Estimates for ideal, clean interfaces

fcc Al (111)/monoclinic HgCdO$_2$ (11$\bar{1}$) by surrogate r2SCAN+rVV10 (remark: this method failed a lab check: work of separation) -> work of separation per unit area 2.6 J m-2
hexagonal Cr$_2$AlC (0001)/tetragonal CuAl$_2$ (211) by surrogate r2SCAN+rVV10 -> work of separation per unit area 4.39 J m-2
tetragonal Ti$_5$Te$_4$ (110)/tetragonal TiGa$_3$ (001) by surrogate r2SCAN+rVV10 -> work of separation per unit area 1.54 J m-2
tetragonal W$_5$Si$_3$ (110)/orthorhombic CaBr$_2$ (110) by surrogate r2SCAN+rVV10 (remark: this method failed a lab check: work of separation) -> work of separation per unit area 0.61 J m-2
Fm-3m CoSi2(111) on P63mc ZnS(0001)B by surrogate r2SCAN+rVV10 (remark: this method failed a lab check: work of separation) -> work of separation per unit area 0.96 J m-2
CoAl (110) deposited on O-ended delafossite-type PtCoO$_2$ (0001) by surrogate r2SCAN+rVV10 (remark: this method has passed no lab check, and failed one on pairs that react) -> interface separation energy 3.74 J m-2
Imm2 Cu2SnTe3(101) on Pm-3m TiRe(110) by surrogate r2SCAN+rVV10 -> work of separation per unit area 2.77 J m-2
Sr (111) deposited on Ga$_2$O$_3$ (010) (β-gallia type) by surrogate r2SCAN+rVV10 (remark: this method failed a lab check: a work of adhesion's change between two substrates) -> interface separation energy 2.95 J m-2
trigonal SiTe$_2$ (0001)/cubic CoAl (110) by surrogate r2SCAN+rVV10 -> work of separation per unit area 1.64 J m-2
Pm-3m TbHg(100) on I4/mmm TiAl3(101) by surrogate r2SCAN+rVV10 -> work of separation per unit area 2.76 J m-2
tetragonal YSi$_2$ (103)/tetragonal Mo$_3$B$_2$ (100) by surrogate r2SCAN+rVV10 -> work of separation per unit area 3.62 J m-2
K (110) deposited on wolframite-type MgWO$_4$ ($\bar{1}$11) by surrogate r2SCAN+rVV10 (remark: this method failed a lab check: a work of adhesion's change between two substrates) -> interface separation energy 0.73 J m-2
bcc Cs (100)/trigonal Co$_2$AlSi$_2$ (01$\bar{1}$1) by surrogate r2SCAN+rVV10 -> work of separation per unit area 0.81 J m-2
cubic LuS (100)/hexagonal Ta$_4$AlC$_3$ (0001) by surrogate r2SCAN+rVV10 -> work of separation per unit area 2.31 J m-2
L21 Co$_2$FeAl (110)/cubic Ba$_3$SnO (110) by surrogate r2SCAN+rVV10 -> work of separation per unit area 1.16 J m-2
rhombohedral Zr$_3$O (0001)/cubic TmAu (110) by surrogate r2SCAN+rVV10 -> work of separation per unit area 2.98 J m-2